Surrogate-model predictions

ML-predicted r2SCAN gives interstitial bromine diffusion in rutile SnO2 (charge state +3) a migration barrier of 1.11 eV.